Estimated by a model fitted to DFT

1. C (Fd-3m), Cr on C's site next to interstitial vanadium (V, which isn't a vacancy): ML-HSE06 pairing energy (neutral defects, > 0 is attractive) 2.76 eV
2. θ-Al2O3, Ge_Al substitution next to silicon replacing an aluminum atom: estimated HSE06 (remark: shallow levels aren't counted) +2/0 ionization level above the VBM 4.57 eV
3. zinc-blende GaP, single Cl interstitial paired with substitutional Ca on the Ga site at nearest-neighbour distance: ML-HSE06 (remark: shallow levels aren't counted) transition level below conduction band (0/-1) 0.77 eV
4. SnO (P4/nmm), W interstitial in the +4 charge state, tetragonal: ML-predicted r2SCAN activation energy for migration 1.31 eV